ML α-In₂Se₃ (tetrahedral In down) in contact with VS₂ was studied in ML-r2SCAN+rVV10 with HSE06 band edges (remark: this method failed a lab check), where its Schottky barrier Φn equals 1.28 eV.